# ML estimates for possibly hypothetical materials (not simulated directly)

compound, symmetry, case, theory, remark, result
Fm-3m ZrN(100) covered by I4/mmm Pt2Si(100), -, -, ML-r²SCAN+rVV10, this method failed a lab check, work of separation per unit area 2.48 J m-2
AlGaN2(0001) with a PdCu overlayer, -, -, ML-r²SCAN with HSE06 band edges, this method failed a lab check, n-type SBH 1.89 eV
In3Pt2Au, Pnma, -, ML-DFT-r2SCAN, -, predicted energy band gap 0.00 eV
TiScCa2O6, P312, -, ML-DFT-r2SCAN, -, shear modulus μ 51 GPa
Nb2Bi24O41, P222, -, ML-DFT-r2SCAN, -, static dielectric constant ε0 57.8
NbCrN on Si(001), -, -, ML-r²SCAN with HSE06 band edges, this method failed a lab check, n-type SBH 0.49 eV
"Si(110) with a ZrVSi overlayer, with segregated Er", -, -, ML-DFT-r2SCAN, -, interfacial energy γ 0.19 J m-2
"amorphous SiO2/HfO2 with a mixed-oxide dipole layer (75% Lu, 25% Eu)", -, -, ML-DFT-r2SCAN, a learned potential made the glass; this method failed a lab check; the HfO2 is largely crystalline, threshold-voltage change (ΔVTH) -0.302 V
PdNiAs(11-20) slab, P-62m, -, ML-DFT-r2SCAN, -, WF 4.81 eV
"Pm-3m SrTiO3(100) covered by C2/m Ta2Te3(20-1), lattice match 2", -, -, ML-r²SCAN+rVV10, this method failed a lab check, work of separation per unit area 0.39 J m-2
YbFr3F6, R-3m, -, ML-DFT-r2SCAN, -, average electron effective mass 44 m₀
Al2ZnGeN4, I-42m, magnesium at an interstitial site (Mg_{i}), "an ML model of the study of a defect (r²SCAN, against HSE06's band edges, with one trapped carrier's self-interaction removed)", further charges may be stable, "E_form (mid-gap Fermi level, growth conditions favoring the defect) 4.41 eV"
Cr(110) on Ti2N(111) (anti-rutile structure), -, -, ML-r²SCAN+rVV10, this method failed a lab check, interface separation energy 3.37 J m-2
NaNbO3/Sr0.5Pb0.5Zr0.5Hf0.5O3 heterojunction (substrate: SrTiO3(001)), -, -, an ML model of a dielectric-dependent hybrid + spin-orbit coupling, this method failed a lab check, conduction band offset (Sr0.5Pb0.5Zr0.5Hf0.5O3 relative to NaNbO3) 1.53 eV
Ba3SiGeSe6, Pmn2_1, -, ML-r²SCAN and r²SCAN+rVV10, -, high-frequency relative permittivity 5.87
"amorphous gallium-germanium-tellurium-sulfur (6 at.% Ga, 1 at.% Ge, 88 at.% Te and 5 at.% S)", -, -, ML-r²SCAN+rVV10, a learned potential made the glass, E-modulus 19.8 GPa
bismuth (Bi), R-3m, dilute Sr dopant, ML-r²SCAN+rVV10, -, heat of solution ΔH_sol from the pure element -1.23 eV
HfZrGeAsPt2, Fdd2, -, ML-DFT-r2SCAN, -, incompressibility 161 GPa
Hf2Al7CoSi2W2C3, P-1, -, ML-DFT-r2SCAN, -, shear modulus μ 116 GPa
NiTl on amorphous SiO2, -, -, ML-DFT-r2SCAN, a learned potential made the glass; this method failed a lab check, gate electrode EWF 3.77 eV
PtY5S4, I4/mmm, "paired Pt-on-S and S-on-Pt antisites, charge: 0", ML-DFT-r2SCAN, -, antisite pair formation energy (nearby sites) 1.54 eV
NpTl15P3S12Br3Cl6, Amm2, -, ML-r²SCAN+rVV10, -, average electron effective mass 2.8 m₀
PtPdSi, P2_1/c, "neutral vacant palladium site (Va_{Pd}), under palladium-rich conditions", ML-DFT-r2SCAN, -, defect formation enthalpy ΔHf 1.64 eV
FeKSi3Te8, P-1, "neutral vacant tellurium site (Va_{Te}), under tellurium-rich conditions", ML-r²SCAN+U, -, defect formation enthalpy ΔHf 0.94 eV